Compound & Functional & Remark & Hole barrier from the first layer into the second [eV] \\
\hline
β-In$_{0.5}$Al$_{1.5}$O$_{3}$/β-Ga$_{2}$O$_{3}$ interface, strained to β-Al$_{0.75}$Ga$_{1.25}$O$_{3}$ (010) & an ML model of a dielectric-dependent hybrid with spin–orbit coupling & this method failed a lab check & -0.19 \\
AgNbO3/PbTiO3 on Ca0.5Pb0.5HfO3(001) & an ML model of a dielectric-dependent hybrid with spin–orbit coupling & this method failed a lab check & -0.29 \\
SrHfO$_{3}$/LaY$_{0.25}$Sc$_{0.75}$O$_{3}$ interface, strained to PbSn$_{0.5}$Ti$_{0.5}$O$_{3}$ (001) & an ML model of a dielectric-dependent hybrid with spin–orbit coupling & this method failed a lab check & -0.53 \\
Ca$_{0.5}$Sr$_{0.5}$TiO$_{3}$/BaTiO$_{3}$ interface, strained to Sr$_{0.5}$Pb$_{0.5}$Zr$_{0.5}$Ti$_{0.5}$O$_{3}$ (001) & an ML model of a dielectric-dependent hybrid with spin–orbit coupling & this method failed a lab check & -0.03 \\